# A fitted model's guesses for known or invented materials

Compound; Space group; System; Method; VBM depth below vacuum [eV]
Mg1 Te1; #194; (0001)-oriented surface; ML-r²SCAN+rVV10; 5.49